Within ML-r2SCAN meta-GGA, SrSmCrRuO6 [P2/c] (at 300 K) is found to have a coherence contribution to lattice thermal conductivity in percent of 9.